{"formula": "C8H12Ag2N4O6S", "sg": "C2/c", "xc": "ML-r2SCAN+rVV10", "cohesion energy [eV per atom]": 4.51}
{"formula": "HfUO6", "sg": "Pm, no. 6", "case": "for T = 300 K", "xc": "ML-r2SCAN+rVV10", "ρc_v [MJ/(m³ K)]": 2.31}
{"formula": "SrGa2Si2O8", "sg": "C2/c, no. 15", "case": "interstitial O (O_i)", "xc": "ML-r2SCAN with HSE06 band edges", "remark": "further charges may be stable", "(-/0) CTL below the CBM [eV]": 2.80}
{"formula": "Fd-3m SrPd2 (100) on a Pbam PbZrO3 (100) substrate", "xc": "ML-r2SCAN+rVV10", "smallest cross-interface atomic separation [Å]": 2.28}